Estimates for ideal, clean interfaces

* I4/mcm Ta2B(001) on R-3m NaTmS2(10-14): estimated r²SCAN+rVV10 (remark: this method failed a lab check: work of separation) interface separation energy 2.04 J m-2
* film of scheelite-type SrZnF₄ (001) on B1 potassium iodide (100): estimated r²SCAN+rVV10 interface separation energy 0.34 J m-2
* film of tetragonal chromium dioxide (110) on cubic thorium mononitride (111): estimated r²SCAN+rVV10 interface separation energy 4.43 J m-2
* F-43m ScNiSb(110) on P4/nmm BaHCl(001): estimated r²SCAN+rVV10 interface separation energy 0.47 J m-2
* film of CdI2-type palladium ditelluride (0001) on hexagonal molybdenum disulfide (0001): estimated r²SCAN+rVV10 (remark: this method failed a lab check: work of separation) interface separation energy 0.32 J m-2
* film of cubic Laves phase YPt₂ (100) on tetragonal yttrium disilicide (001): estimated r²SCAN+rVV10 interface separation energy 3.5 J m-2
* film of delafossite PtCoO₂ (0001) on cubic lithium selenide (111): estimated r²SCAN+rVV10 (remark: this method failed a lab check: work of separation) interface separation energy 1.82 J m-2
* I-4 ZnGa2Se4(100) on Cmc21 Bi2SiO5(100): estimated r²SCAN+rVV10 interface separation energy 0.83 J m-2
* film of rutile-type iridium oxide (101) on cubic HfRu (110): estimated r²SCAN+rVV10 interface separation energy 4.6 J m-2
* film of trigonal hafnium disulfide (0001) on tin selenide (010) [Cmcm]: estimated r²SCAN+rVV10 interface separation energy 0.4 J m-2
* film of rutile-type iridium oxide (100) on orthorhombic aluminum tantalate (010): estimated r²SCAN+rVV10 (remark: this method failed a lab check: work of separation) interface separation energy 1.51 J m-2
* film of tetragonal molybdenum disilicide (101) on cubic yttrium oxide (110): estimated r²SCAN+rVV10 (remark: this method failed a lab check: work of separation) interface separation energy 1.37 J m-2